Output of a DFT surrogate for known or invented materials (not calculations).

Within ML-r2SCAN+rVV10, C12H8BrFO (Cc) is found to have an electron band mass of 5.8 m₀.
Within ML-r2SCAN meta-GGA, ThVO4F (C2/m) is found to have an electron band mass of 2.64 m₀.
Within ML-r2SCAN meta-GGA, PtSi3As2 (P1) is found to have an electron band mass of 0.231 m₀.
Within ML-r2SCAN meta-GGA, olivine Lu₂ZnS₄ is found to have an electron band mass of 0.65 m₀.
Within ML-r2SCAN meta-GGA, Co₂Pd₃O₉ (P6̄2c) is found to have an electron band mass of 2.67 m₀.
Within ML-r2SCAN+rVV10, HgInUCl₆ (P3̄1c) is found to have an electron band mass of 21.2 m₀.
C₂₃H₁₄Sb₂ (P2₁) was studied in ML-r2SCAN+rVV10, where its electron band mass equals 3.4 m₀.
Mn₂Tl₂SnCl₆ (C2/m) was studied in ML-r2SCAN+rVV10, where its electron band mass equals 0.71 m₀.
LiRaLaO₃ (Pnma) was studied in ML-r2SCAN meta-GGA, where its electron band mass equals 0.92 m₀.
Li₈Al₂S₇ (P1̄) was studied in ML-r2SCAN meta-GGA, where its electron band mass equals 0.60 m₀.
AlAs3Te5Cl4 (P21/m) was studied in ML-r2SCAN+rVV10, where its electron band mass equals 0.70 m₀.
Within ML-r2SCAN+rVV10, FrSn₂Cl₅ (I4/mcm) is found to have an electron band mass of 0.62 m₀.
Within ML-r2SCAN meta-GGA, Hf7TiCu4N12 (Pmmn) is found to have an electron band mass of 0.76 m₀.
Within ML-r2SCAN, without spin-orbit coupling, over all directions, Au₄SiC₄ (Pnma) is found to have an electron band mass of 0.33 m₀.
CuTiRuO6 (Pc) was studied in ML-r2SCAN+U, where its electron band mass equals 2.62 m₀.
Within ML-r2SCAN meta-GGA, LuBiCd₂O₆ (R3̄) is found to have an electron band mass of 0.30 m₀.
MgSeTeO₆ (P3̄1c) was studied in ML-r2SCAN meta-GGA, where its electron band mass equals 0.68 m₀.
MnCrF5 (Immm) was studied in ML-r2SCAN+U, where its electron band mass equals 1.72 m₀.
Within ML-r2SCAN+rVV10, KEuBr₃ (Cmcm) is found to have an electron band mass of 0.46 m₀.
Within ML-r2SCAN meta-GGA, Na₂Ni₇O₁₄ (P1̄) is found to have an electron band mass of 3.4 m₀.
Within ML-r2SCAN meta-GGA, BaY₃F₁₁ (Pmma) is found to have an electron band mass of 1.40 m₀.
Within ML-r2SCAN meta-GGA, Tm₂ZrZn₆TcO₁₃ (P2₁2₁2₁) is found to have an electron band mass of 4.0 m₀.
NaLiCsBr₃ (P2₁/m) was studied in ML-r2SCAN+rVV10, where its electron band mass equals 0.39 m₀.
Ag₂SnSeS₂ (Cmc2₁) was studied in ML-HSE06+SOC, where its electron band mass equals 0.133 m₀.